Machine-learning estimates, not calculations

[surrogate r2SCAN] SiC (space group P63mc), interstitial Ta atoms, q = +2, 4H: migration barrier = 2.17 eV